Machine-learning estimates, not calculations

Compound; Method; Ideal work of separation [J/m^2]
Ccce AuSn4(110) on Fm-3m VN(100); surrogate r2SCAN+rVV10; 0.86